Approximate values: calculated results with some random noise added.

With approximate DFT-HSE06, the binding energy (positive if they attract) (between neutral defects) for interstitial H next to interstitial H in HfZrO4 (Pc, an ordered alloy) is about 2.9 eV.
Modelling a nearest-neighbor B_Al–Ge_Al pair in wurtzite aluminum nitride (P63mc) with approximate DFT-HSE06, one finds that the binding energy (positive if they attract) (between neutral defects) is about 0.3 eV.
We consider a nearest-neighbor Ca_Zr–Cl_O pair in monoclinic zirconia (P21/c) (remark: the host may rearrange around Ca_Zr(0)), for which the approximate DFT-HSE06 binding energy (positive if they attract) (between neutral defects) is about 4.3 eV.
The approximate DFT-HSE06 data give the binding energy (positive if they attract) (between neutral defects) for In on Zn's site next to Li on Zn's site in wurtzite ZnO (P63mc) (remark: a level of Li_Zn(0) may be missing; Li_Zn probably holds its hole too weakly here) as 2.68 eV.
Checked the approximate DFT-HSE06 binding energy (positive if they attract) (between neutral defects) for a vacancy of Ga next to interstitial H in zinc-blende GaP (F-43m) (remark: v_Ga can rearrange into a lower defect) and got about 3.3 eV.
Modelling a nearest-neighbor Hf_Al–Si_Al pair in θ-alumina (C2/m) with approximate DFT-HSE06, one finds that the binding energy (positive if they attract) (between neutral defects) is 1.77 eV.
For a system consisting of a nearest-neighbor Sb_Sn–Zn_Sn pair in rutile tin dioxide (P42/mnm), the approximate DFT-HSE06 binding energy (positive if they attract) (between neutral defects) is 2.41 eV.
[approximate DFT-HSE06] The binding energy (positive if they attract) (between neutral defects) for Ca on Hf's site next to Y on Hf's site in monoclinic HfO2 (P21/c) (remark: the host may rearrange around Ca_Hf–Y_Hf(0); the host may rearrange around Ca_Hf(0)) is about 0.64 eV.
Within the approximate DFT-HSE06 approximation, the binding energy (positive if they attract) (between neutral defects) for Ca on La's site next to Sr on La's site in rhombohedral LaAlO3 (R-3c) takes the value -0.14 eV.
